Task: estimate the ML-r2SCAN+D4 result for the monoclinic Bi3AsS3 (100) surface (space group P21/m).
Answer: ionization potential 5.09 eV

Q: What does ML-r2SCAN+rVV10 give for the triclinic C9H10N4O4 (011) surface (space group P-1)?
A: The ionization potential is 5.93 eV.

Q: What does ML-r2SCAN+rVV10 give for the trigonal MoTeSe (0001) surface (space group P-3m1)?
A: The ionization potential is 5.14 eV.

Task: estimate the ML-r2SCAN meta-GGA result for the monoclinic CuTa4O11 (101) surface (space group Cm).
Answer: ionization potential 6.90 eV

Q: What does ML-r2SCAN meta-GGA give for the triclinic K2Sn2O3 (011) surface (space group P-1)?
A: The ionization potential is 3.46 eV.

Q: What does ML-r2SCAN+U+rVV10 give for the rhombohedral Li3CuF6 (11-20) surface (space group R-3)?
A: The ionization potential is 8.45 eV.

Task: estimate the ML-r2SCAN meta-GGA result for the (01-12) surface of KSc2SbTe2 (space group P-3m1).
Answer: ionization potential 4.12 eV

Task: estimate the ML-r2SCAN+rVV10 result for the cubic Na6Tl3GaF15 (111) surface (space group Fm-3m).
Answer: ionization potential 6.27 eV

Task: estimate the ML-r2SCAN meta-GGA result for the monoclinic Ag2S (001) surface.
Answer: ionization potential 5.62 eV

Task: estimate the ML-r2SCAN+rVV10 result for the monoclinic Tl3YBi2S6 (10-1) surface (space group C2/m).
Answer: ionization potential 4.79 eV

Task: estimate the ML-r2SCAN+rVV10 result for the monoclinic PdTa2O7 (100) surface (space group P21/c).
Answer: ionization potential 7.62 eV

Task: estimate the ML-r2SCAN+rVV10 result for the (11-2) surface of Ba2Cd2As3 (space group C2/m).
Answer: ionization potential 3.42 eV

Task: estimate the ML-r2SCAN+rVV10 result for the (10-11) surface of TmAl3C3 (space group P63/mmc) (remark: 4f levels left out).
Answer: ionization potential 4.09 eV

Q: What does ML-r2SCAN meta-GGA give for the orthorhombic Mg2TeO (010) surface (space group Pnma)?
A: The ionization potential is 4.81 eV.

Task: estimate the ML-r2SCAN+rVV10 result for the (010) surface of GaInSb2 (space group Pmn21).
Answer: ionization potential 4.60 eV

Task: estimate the ML-r2SCAN+rVV10 result for the orthorhombic Mn2SnS4 (100) surface (space group Cmmm).
Answer: ionization potential 5.69 eV

Task: estimate the ML-r2SCAN+rVV10 result for the hexagonal Li3OBr (10-10) surface (space group P63/mmc).
Answer: ionization potential 5.42 eV

Task: estimate the ML-r2SCAN meta-GGA result for the tetragonal BeZnSe2 (110) surface (space group I-42d).
Answer: ionization potential 6.15 eV

Task: estimate the ML-r2SCAN meta-GGA result for the (12-1) surface of Y2W2O7 (space group P21/c).
Answer: ionization potential 4.05 eV

Q: What does ML-r2SCAN meta-GGA give for the monoclinic CrGeSe2N3 (010) surface (space group P21/c)?
A: The ionization potential is 5.24 eV.

Task: estimate the ML-r2SCAN meta-GGA result for the rhombohedral Bi6O8Te (01-12) surface (space group R-3).
Answer: ionization potential 4.62 eV

Q: What does ML-r2SCAN meta-GGA give for the (100) surface of Cs2CuSbSe4 (space group I-4)?
A: The ionization potential is 4.86 eV.

Task: estimate the ML-r2SCAN meta-GGA result for the monoclinic LiLa2YTa2O8F4 (001) surface (space group P2/c).
Answer: ionization potential 6.68 eV

Task: estimate the ML-r2SCAN meta-GGA result for the (01-11) surface of BaPt(AsO4)2 (space group P-3).
Answer: ionization potential 7.01 eV